Surrogate-model predictions for materials that may not exist (not simulated directly).

We ran ML-HSE06 on amorphous Si19.3La17.8O58.6N4.4 (remark: a learned potential made the glass) and found that its predicted Eg including tail states is 5.1 eV.
We ran ML-HSE06 on amorphous Si16.2Mg13.8Sc5.5Y4O60.5 (remark: a learned potential made the glass) and found that its predicted Eg including tail states is 5.6 eV.